Properties predicted by machine learning for materials that may not exist

With ML-r2SCAN+rVV10, we obtain for the CaMgP₂Se₆ bilayer (remark: this method failed a lab check) a work of separation of 0.222 J/m2.

With ML-r2SCAN+rVV10, we obtain for the (010) surface of BaZnSb2O5 (P-1) an E_surf of 0.37 J/m2.